## ZnBaS₂ (Pnma)
ML-r2SCAN+rVV10 shifted to the HSE06 gap results
direct-transition absorption onset at α = 10 × 10⁴ cm⁻¹: 4.2 eV

## ULiNa₃O₅ (Pmn2₁)
ML-r2SCAN shifted to the HSE06 gap + SOC results
direct-transition absorption onset at α = 10 × 10⁴ cm⁻¹: 4.8 eV